Within ML-r²SCAN with hybrid band edges, a-Sc0.8Nb0.2O1.7 on 4H-SiC (remark: a learned potential made the glass; this method failed a lab check) is found to have an electron barrier height of 0.11 eV. non-crystalline silicon magnesium titanium oxynitride (Mg/(Si+Mg+Ti) = 0.09, Ti/(Si+Mg+Ti) = 0.08, N/(N+O) = 0.39) was studied in an ML model of a learned potential, where its mass per unit volume equals 2.71 g/cm^3. hexagonal PtAl6Ge2 (P-62m) was studied in ML-optB86b-vdW, where its heat of formation equals -0.27 eV/atom. Within ML-r²SCAN+rVV10, a hexagonal InN(10-10)/antiperovskite Ti3InN(111) stack (remark: this method failed a lab check) is found to have an ideal work of separation (W_sep) of 3.57 J/m². orthorhombic Zr3Sc4MoN4O8 (Cmmm) was studied in ML-HSE06, on the structure from r²SCAN, where its high-frequency dielectric constant (HSE06) equals 5.66. monoclinic LaInTe3 (P2_1) was studied in ML-r²SCAN+rVV10, where its compression modulus equals 33.8 GPa. tetragonal CaLaO2Cl (I4mm) was studied in ML-r²SCAN+rVV10, quasi-harmonic to first order, where its mean linear thermal expansion coefficient at 300 K from r2SCAN equals 15.9 ppm/K. crystalline HfAlN2 in contact with a-HfSiO4 was studied in ML-DFT (r2SCAN) (remark: a learned potential made the glass; this method failed a lab check), where its eWF equals 3.83 eV. The interchange of one Ge atom and one Ta atom in orthorhombic Ta2Ge (Pnma) (charge: 0) was studied in ML-DFT (r2SCAN), where its energy cost of swapping two nearby atoms equals 3.82 eV. orthorhombic BiCoO4 (Cmcm) was studied in ML-r²SCAN+U, where its electron effective mass equals 0.42 m_0. Within ML-r²SCAN with hybrid band edges, amorphous Er1O1.09N0.27 on GaN (remark: a learned potential made the glass; this method failed a lab check; 4f levels left out) is found to have an electron barrier height of 1.03 eV. a cubic Mg4Rh7Ge6(310) slab (Im-3m) was studied in ML-DFT (r2SCAN), where its vacuum work function equals 4.21 eV.